ML estimates for real and hypothetical materials (not first-principles results).

Q: What does ML-r²SCAN give for LiBi₂NbO₆ in R3, rhombohedral?
A: The me* along c is 1.22 m0.